Estimated by a model fitted to DFT

compound; space group; case; method; remark; result
AlN (aluminum nitride); -; Y-Fe pair (Y_Al–Fe_i); ML-HSE06; -; E_bind (positive if bound) for Y_Al^{×} + Fe_i^{×} ⇌ (Y_Al–Fe_i)^{×} 0.39 eV
HfSiO4; I41/amd; C on O's site next to Nb on Hf's site; surrogate HSE06; -; E_bind (positive if bound) for Fermi energy at mid-gap 1.82 eV
α-Al2O3; R-3c; K-K pair (K_Al–K_Al); ML-HSE06; -; E_bind (positive if bound) for K_Al′ + K_Al′ ⇌ (K_Al–K_Al)′′ 1.33 eV
α-SnO; P4/nmm; Na on Sn's site next to Sb on Sn's site; ML-HSE06; -; E_bind (positive if bound) for Na_Sn′ + Sb_Sn^{•} ⇌ (Na_Sn–Sb_Sn)^{×} 0.29 eV
cubic diamond (C); -; Al-Pd pair (Al_C–Pd_C); ML-HSE06; shallow levels aren't counted; (2-/3-) triple acceptor level above the valence band 5.05 eV
LiTaO3; R3c; As migration by the interstitial mechanism, rhombohedral, charge -1; ML-r²SCAN; -; migration barrier 0.76 eV
2H-MoS2; -; Mg-Re pair (Mg_Mo–Re_Mo); surrogate HSE06; shallow levels aren't counted; (2-/3-) triple acceptor level above the valence band 1.44 eV
zinc-blende GaP; F-43m; Ba on Ga's site next to interstitial K; ML-HSE06; -; E_bind (positive if bound) for Ba_Ga^{×} + K_i^{•} ⇌ (Ba_Ga–K_i)^{•} 0.33 eV
4H-SiC; -; H-Na pair (H_i–Na_i); surrogate HSE06; shallow levels aren't counted; (2+/0) transition level above the valence band 1.28 eV
bixbyite In2O3; Ia-3; P on O's site next to interstitial Cr; ML-estimated HSE06; shallow levels aren't counted; (5+/2+) transition level above the valence band 1.04 eV
monoclinic HfO2; P21/c; Te on O's site next to W on Hf's site; ML-predicted HSE06; -; E_bind (positive if bound) for Te_O^{••••} + W_Hf^{••} ⇌ (Te_O–W_Hf)^{••••••} -1.12 eV
rutile GeO2; P42/mnm; N on O's site next to S on O's site; estimated HSE06; shallow levels aren't counted; (4+/3+) transition level above the valence band 0.28 eV
ZnTe (zinc telluride); -; Ca-W pair (Ca_Zn–W_Zn); ML-predicted HSE06; -; E_bind (positive if bound) for Ca_Zn^{×} + W_Zn^{••} ⇌ (Ca_Zn–W_Zn)^{••} 0.12 eV
cubic Y2O3; Ia-3; Zr-Na pair (Zr_Y–Na_i); ML-estimated HSE06; shallow levels aren't counted; (0/-) acceptor level above the valence band 5.64 eV
rhombohedral LaAlO3; R-3c; As on Al's site next to W on La's site; surrogate HSE06; -; E_bind (positive if bound) for Fermi energy at the conduction band edge 0.66 eV
monoclinic ZrO2; P21/c; N on O's site next to interstitial vanadium (V, which isn't a vacancy); surrogate HSE06; -; E_bind (positive if bound) for N_O^{••••} + vanadium_i^{•••} ⇌ (N_O–vanadium_i)^{•••••••} -1.49 eV
MgO (magnesium oxide); -; Mn-Na pair (Mn_Mg–Na_Mg); ML-predicted HSE06; -; E_bind (positive if bound) for Fermi energy at mid-gap 0.02 eV
HfZrO4 (hafnium zirconium oxide); Pc; Lu-Sc pair (Lu_Zr–Sc_Hf), chemically ordered alloy; surrogate HSE06; -; E_bind (positive if bound) for neutral pair from neutral constituents 0.84 eV
β-Si3N4; P63/m; Sb on Si's site next to interstitial Be; ML-HSE06; -; E_bind (positive if bound) for Sb_Si^{•} + Be_i^{×} ⇌ (Sb_Si–Be_i)^{•} 2.07 eV
zircon-type ZrSiO4; -; Fe-C pair (Fe_Si–C_i); surrogate HSE06; shallow levels aren't counted; (0/-) acceptor level above the valence band 3.9 eV
alpha-quartz SiO2; -; Ba-Sn pair (Ba_Si–Sn_Si); ML-predicted HSE06; shallow levels aren't counted; (0/-) acceptor level above the valence band 2.86 eV
Si2N2O; Cmc2_1; Ge-Ge pair (Ge_Si–Ge_Si); ML-predicted HSE06; -; E_bind (positive if bound) for Fermi energy at mid-gap 0.04 eV
2H-WSe2; -; Si-Fe pair (Si_W–Fe_i); ML-HSE06; shallow levels aren't counted; (+/0) donor level above the valence band 0.1 eV
diamond-cubic Ge; Fd-3m; Si on Ge's site next to Zn on Ge's site; ML-predicted HSE06; -; E_bind (positive if bound) for Si_Ge^{×} + Zn_Ge′′ ⇌ (Si_Ge–Zn_Ge)′′ -0.05 eV